Approximate values from a learned model for real and hypothetical materials

Calculations on the (11-20) surface of FeSc2TaS6 (R3) with ML-r2SCAN+rVV10 yield a work function of 4.98 eV.
With ML-r2SCAN+rVV10, we obtain for Zn₂(O₂)F₄ (I4mm) a hole mass of 8.0 m_e.